Estimates for ideal, clean interfaces

formula	functional	interface separation energy [J/m^2]
P63/mcm Y5Ge3(10-10) on P21/m NbSe3(001)	surrogate r2SCAN+rVV10	2.35